Formula & Symmetry & Case & Functional & Remark & Result \\
\hline
glassy Fe-Mo-Ir (16 at.% Mo and 12 at.% Ir, balance Fe) & - & - & ML-DFT (r2SCAN) & a learned potential made the glass; the modulus is about 15% above a fully relaxed glass's & Young's modulus (Y) 152 GPa \\
TbGa4B (terbium gallium boride) & P6/mmm, hexagonal & - & ML-DFT (r2SCAN) & 4f levels left out & predicted E_gap 0.00 eV \\
Rb2GeSe3 & C2/m, monoclinic & - & ML-r²SCAN and r²SCAN+rVV10 & - & ε_∞ 3.99 \\
CdAl2SnSb4 (cadmium aluminum tin antimonide) & I-4, tetragonal & - & ML-r²SCAN+rVV10 & - & bulk modulus B_0 50.5 GPa \\
Ir3Ge2Te & P21/m, monoclinic & - & ML-r²SCAN+rVV10 & - & G 60 GPa \\
CaHf4In5S13 (calcium hafnium indium sulfide) & F-43m, cubic & - & ML-hybrid DFT (HSE06) & - & predicted E_gap 0.00 eV \\
SrMo2O6 (strontium molybdenum oxide) & Cm, monoclinic & - & ML-DFT (r2SCAN) & - & E_form -2.43 eV atom⁻¹ \\
CsNbTe3 (cesium niobium telluride) & P63/mmc, hexagonal & - & ML-r²SCAN+rVV10 & - & predicted E_gap 0.00 eV \\
amorphous Ti48Al38Bi14 oxide & - & - & ML-r²SCAN with HSE06's shift & a learned potential made the glass; this method failed a lab check & predicted E_Tauc 3.99 eV \\
cubic GaP(110) on orthorhombic Cd2GeAs4(100) & - & - & ML-r²SCAN+rVV10 with HSE06 band edges & - & VBO (GaP − Cd2GeAs4) -0.55 eV \\
Rh & Fm-3m, cubic & dilute solid solution of gold & ML-DFT (r2SCAN) & - & dissolution energy from the elemental solute 0.79 eV \\
ScW4C5 (scandium tungsten carbide) & P63/mmc, hexagonal & (10-11) face & ML-DFT (r2SCAN) & - & surface energy 3.39 J/m2 \\
CaMnSiS4 & P21, monoclinic & - & ML-DFT (r2SCAN) & - & predicted E_gap 2.45 eV \\
C19H12MgN4O4 & Cc, monoclinic & - & ML-r²SCAN+rVV10 & - & predicted E_gap 2.95 eV \\
Sr2Cu2Te2O & C2/m, monoclinic & - & ML-r²SCAN+rVV10 & without LO-TO splitting & top zone-centre optical mode 437 1/cm \\
TlCa2NbO6 (thallium calcium niobium oxide) & C2/m, monoclinic & - & ML-DFT (r2SCAN) & without LO-TO splitting & top zone-centre optical mode 756 1/cm \\